Q: What does ML-DFT (r2SCAN) give for Sc2MnRh9 [I4/mmm]?
A: The imaginary part of the interband dielectric function at 0.5 eV is 130.

Q: What does ML-DFT (r2SCAN) give for a neutral missing O atom (v$_{\mathrm{O}}$) in Ti$_3$NaTe$_2$O$_8$ [Pn-3, No. 201]?
A: The vacancy-induced change in total magnetic moment is -0.003 μ_B.

Task: estimate the ML-r2SCAN+rVV10 result for Sr$_5$Te$_4$O [I4/mmm, No. 139].
Answer: c$_v$ at 298 K 0.250 J g⁻¹ K⁻¹

Q: What does ML-r2SCAN shifted to the HSE06 gap with spin–orbit coupling give for SrK$_4$F$_6$ [R-3c, No. 167]?
A: The absorption threshold for vertical transitions at α = 10 μm⁻¹ is 8.86 eV.